Neural-network predictions for possibly hypothetical materials (not simulated directly)

## GdCu4Al8 (I4/mmm, No. 139)
ML-DFT-r2SCAN results
B/G: 1.52